Estimated by a model fitted to DFT

At the surrogate HSE06 level, the C_O-W_Hf complex in monoclinic HfO2 [P21/c] shows a neutral complex dissociation energy of 3.41 eV.
At the estimated HSE06 level, silicon replacing a zirconium atom paired with interstitial hydrogen in monoclinic ZrO2 shows a binding energy of the pair in charge state +1 of 0.7 eV.